Rough figures, taken from calculations and perturbed at random.

We report the approximate r2SCAN+rVV10 interfacial work of separation for Tl(0001)/Ta-terminated TaB2(0001) (aluminium diboride structure) as 1.87 J/m2.
We report the approximate r2SCAN+rVV10 interfacial work of separation for orthorhombic ScSi(010) with a cubic PrMg(110) overlayer as 2.0 J/m2.
In the approximate r2SCAN+rVV10 description of Fmmm Cs2P3(111) on F-43m GaSb(100), the interfacial work of separation is about 0.86 J/m2.
In this work, the interfacial work of separation for orthorhombic SrBi2Ta2O9(100) with a cubic LaPt2(100) overlayer (remark: this method failed a lab check: work of separation) at the approximate r2SCAN+rVV10 level is about 2.55 J/m2.
